formula  space group  method  result
RbY3Zr2O9  P21/m  ML-r2SCAN  r2SCAN electronic dielectric constant 3.9
HfMn2TeSO10  P21  ML-HSE06  ion-clamped dielectric constant 3.8
BaH2BrN  Pbcn  ML-r2SCAN  r2SCAN electronic dielectric constant 3.1
C12H16K2MgN12O16  C2/m  ML-r2SCAN  ion-clamped dielectric constant 2.5
CaZn2As2 (calcium zinc arsenide)  P-3m1  ML-r2SCAN  ion-clamped dielectric constant 11
C9H4Cl6O4  P21  ML-HSE06  ion-clamped dielectric constant 2.7
Cs2CaBr4 (cesium calcium bromide)  Pnma  ML-HSE06  ion-clamped dielectric constant 2.6
In2AlN3 (indium aluminum nitride)  I-4m2  ML-r²SCANh  ion-clamped dielectric constant 5.8
CrVO4  C2/m  ML-HSE06  ion-clamped dielectric constant 4.7
FrNb3O8 (francium niobium oxide)  C2/m  ML-HSE06  ion-clamped dielectric constant 3.6
FeTlF5 (iron thallium fluoride)  P42/mnm  ML-HSE06, on the structure from r²SCAN+U  ion-clamped dielectric constant 2.7
Ba3Sr3Sb2N2  R-3m  ML-r2SCAN  ion-clamped dielectric constant 9
UGeMoPbO8  P-1  ML-r2SCAN  ion-clamped dielectric constant 5.2
MgThV2O8 (magnesium thorium vanadium oxide)  Pc  ML-r2SCAN  r2SCAN electronic dielectric constant 4.2
BiTa7O19  P-6c2  ML-HSE06  ion-clamped dielectric constant 5.0
Mn2Ga4As3Se  P63/mmc  ML-r2SCAN  ion-clamped dielectric constant 12
CsKHfO3 (cesium potassium hafnium oxide)  C2/c  ML-r2SCAN  r2SCAN electronic dielectric constant 3.1
RbAgIn2Te4  C2/c  ML-HSE06  ion-clamped dielectric constant 7.0
(CH4)2NaTaF6  Pmn21  ML-HSE06  ion-clamped dielectric constant 2.1
In4AlAs5  I-4  ML-r2SCAN  r2SCAN electronic dielectric constant 12
RbGa2Te6Cl9  P1  ML-r2SCAN  r2SCAN electronic dielectric constant 4.4
NaMg2AlS4 (sodium magnesium aluminum sulfide)  I-4  ML-r²SCAN and r²SCAN+rVV10  ion-clamped dielectric constant 3.7
CsAuSe3 (cesium gold selenide)  C2/c  ML-HSE06  ion-clamped dielectric constant 5.9
Li3Te3As3C2O22  P2  ML-r2SCAN  r2SCAN electronic dielectric constant 3.5
C2H6KN4O4V  Fdd2  ML-r²SCAN and r²SCAN+rVV10  ion-clamped dielectric constant 2.8
Ba2Sr10Mn3O15 (barium strontium manganese oxide)  P21  ML-r2SCAN  r2SCAN electronic dielectric constant 3.9
Fe23O32 (iron oxide)  C2/m  ML-r²SCAN+U and HSE06  ion-clamped dielectric constant 5.9
Mg2Bi2S5 (magnesium bismuth sulfide)  P-3m1  ML-r²SCAN and r²SCAN+rVV10  ion-clamped dielectric constant 8
Cu2SrGeSe3S  Cm  ML-r2SCAN  ion-clamped dielectric constant 8
Mn2HfV2O6  P21/c  ML-r²SCAN+rVV10 and HSE06  ion-clamped dielectric constant 4.9
Sr2Ti5N8  Cc  ML-HSE06, on the structure from r²SCAN  optical dielectric constant ε∞ calculated with HSE06 7.1
LaMg2TaN4 (lanthanum magnesium tantalum nitride)  P3121  ML-r2SCAN  r2SCAN electronic dielectric constant 5.7